Pc Ag2ZnSiO4(010) on R-3m NaInSe2(11-20) was studied in ML-r²SCAN+rVV10 with HSE06 band edges, where its valence band lineup (Ag₂ZnSiO₄ measured from NaInSe₂) equals -0.57 eV.

a trigonal MgBr₂ (0001)/hexagonal GaN (0001)A stack was studied in ML-r²SCAN+rVV10 with HSE06 band edges, where its valence band lineup (MgBr₂ measured from GaN) equals -0.42 eV.

Within ML-r²SCAN+rVV10 with HSE06 band edges, Fm-3m CaO(100) on I4/mmm Ca4Bi2O(001) is found to have a valence band lineup (CaO measured from Ca₄Bi₂O) of -3.40 eV.

a rhombohedral RbLuS₂ (0001)/orthorhombic AlGaN₂ (010) [wurtzite (10-10)] stack was studied in ML-r²SCAN+rVV10 with HSE06 band edges, where its valence band lineup (RbLuS₂ measured from AlGaN₂) equals 3.23 eV.

a tetragonal BaTiO₃ (100)/cubic SrO (100) stack was studied in ML-r²SCAN+rVV10 with HSE06 band edges, where its valence band lineup (BaTiO₃ measured from SrO) equals 0.10 eV.

a cubic PbS (110)/SiC (110) (F4̄3m) stack was studied in ML-r²SCAN+rVV10 with HSE06 band edges, where its valence band lineup (PbS measured from SiC) equals 1.03 eV.

Within ML-r²SCAN+rVV10 with HSE06 band edges, a cubic HfO₂ (111)/zinc-blende ZnTe (110) stack is found to have a valence band lineup (HfO₂ measured from ZnTe) of -2.85 eV.

Within ML-r²SCAN+rVV10 with HSE06 band edges, a cubic Cs₂PbCl₆ (111)/palmierite-type Ba₃V₂O₈ (0001) stack is found to have a valence band lineup (Cs₂PbCl₆ measured from Ba₃V₂O₈) of -1.46 eV.

a rhombohedral CuAlO₂ (112̄0)/orthorhombic LaScO₃ (001) stack was studied in ML-r²SCAN+rVV10 with HSE06 band edges, where its valence band lineup (CuAlO₂ measured from LaScO₃) equals 1.76 eV.

Within ML-r²SCAN+rVV10 with HSE06 band edges, a hexagonal AlN (112̄0)/tetragonal CuGaS₂ (110) stack is found to have a valence band lineup (AlN measured from CuGaS₂) of -1.71 eV.

a monoclinic InTaO₄ (010)/Na₂PtBr₆ (100) (Fm3̄m) stack was studied in ML-r²SCAN+rVV10 with HSE06 band edges, where its valence band lineup (InTaO₄ measured from Na₂PtBr₆) equals -0.73 eV.

I41/amd TaBO4(110) on R-3 SbI3(0001) was studied in ML-r²SCAN+rVV10 with HSE06 band edges, where its valence band lineup (TaBO₄ measured from SbI₃) equals -3.40 eV.

a cubic CsH (100)/rhombohedral MoS₂ (0001) stack was studied in ML-r²SCAN+rVV10 with HSE06 band edges, where its valence band lineup (CsH measured from MoS₂) equals 0.82 eV.

a tetragonal MgF₂ (101)/orthorhombic BaCl₂ (001) stack was studied in ML-r²SCAN+rVV10 with HSE06 band edges, where its valence band lineup (MgF₂ measured from BaCl₂) equals -2.67 eV.

Within ML-r²SCAN+rVV10 with HSE06 band edges, a hexagonal ZnS (101̄0) [4H polytype]/tetragonal Ga₂AsP (100) [zincblende (110)] stack is found to have a valence band lineup (ZnS measured from Ga₂AsP) of -1.25 eV.

Within ML-r²SCAN+rVV10 with HSE06 band edges, a cubic CdTe (100)/tetragonal CuInS₂ (110) stack is found to have a valence band lineup (CdTe measured from CuInS₂) of 0.12 eV.

an orthorhombic MgTe₂O₅ (110)/monoclinic Sb₂AsS₂ (201̄) stack was studied in ML-r²SCAN+rVV10 with HSE06 band edges, where its valence band lineup (MgTe₂O₅ measured from Sb₂AsS₂) equals -1.73 eV.

Within ML-r²SCAN+rVV10 with HSE06 band edges, R-3 MgPdF6(01-12) on P2/c ScTaO4(010) is found to have a valence band lineup (MgPdF₆ measured from ScTaO₄) of -2.25 eV.

a tetragonal Ba₂OTe (001)/rhombohedral YI₃ (0001) stack was studied in ML-r²SCAN+rVV10 with HSE06 band edges, where its valence band lineup (Ba₂OTe measured from YI₃) equals 2.26 eV.

a cubic BaS (100)/cubic SrTiO₃ (100) stack, coincidence cell 2 was studied in ML-r²SCAN+rVV10 with HSE06 band edges, where its valence band lineup (BaS measured from SrTiO₃) equals 1.47 eV.

a tetragonal BaWO₄ (001)/GeZr (111)B (F4̄3m) stack, coincidence cell 2 was studied in ML-r²SCAN+rVV10 with HSE06 band edges, where its valence band lineup (BaWO₄ measured from GeZr) equals -4.63 eV.

Within ML-r²SCAN+rVV10 with HSE06 band edges, a tetragonal BaSe₃ (001)/rock-salt NdN (100) stack (remark: 4f levels left out) is found to have a valence band lineup (BaSe₃ measured from NdN) of -1.04 eV.

a cubic MnSe (100)/rhombohedral MgTiO₃ (011̄2) stack was studied in ML-r²SCAN+rVV10 with HSE06 band edges, where its valence band lineup (MnSe measured from MgTiO₃) equals 3.51 eV.

a trigonal AlPO₄ (101̄0)/cubic CaTe (100) stack was studied in ML-r²SCAN+rVV10 with HSE06 band edges, where its valence band lineup (AlPO₄ measured from CaTe) equals -5.65 eV.

a tetragonal BiOI (001)/tetragonal BaCu₂O₂ (001) stack was studied in ML-r²SCAN+rVV10 with HSE06 band edges, where its valence band lineup (BiOI measured from BaCu₂O₂) equals -1.85 eV.

Within ML-r²SCAN+rVV10 with HSE06 band edges, a cubic Li₂Se (110)/tetragonal La₂O₂Te (102) stack is found to have a valence band lineup (Li₂Se measured from La₂O₂Te) of -1.12 eV.

a rock-salt TbN (100)/rock-salt MgO (100) stack, coincidence cell 2 was studied in ML-r²SCAN+rVV10 with HSE06 band edges (remark: 4f levels left out), where its valence band lineup (TbN measured from MgO) equals 2.80 eV.

Within ML-r²SCAN+rVV10 with HSE06 band edges, P63/mmc CuScO2(11-20) on I41/amd CaCrO4(110) is found to have a valence band lineup (CuScO₂ measured from CaCrO₄) of 2.54 eV.

Within ML-r²SCAN+rVV10 with HSE06 band edges, a trigonal TiS₂ (0001)/cubic ZnS (100) stack is found to have a valence band lineup (TiS₂ measured from ZnS) of 0.18 eV.

Fd-3m C(100) on R3c BiAlO3(11-20) was studied in ML-r²SCAN+rVV10 with HSE06 band edges, where its valence band lineup (C measured from BiAlO₃) equals 1.74 eV.

a cubic SiC₂N₄ (110)/Zn₂SiS₄ (213̄1) (R3̄) stack was studied in ML-r²SCAN+rVV10 with HSE06 band edges, where its valence band lineup (SiC₂N₄ measured from Zn₂SiS₄) equals -0.68 eV.

P31c Si3N4(10-10) on Fm-3m Li3Sb(110) was studied in ML-r²SCAN+rVV10 with HSE06 band edges, where its valence band lineup (Si₃N₄ measured from Li₃Sb) equals -2.56 eV.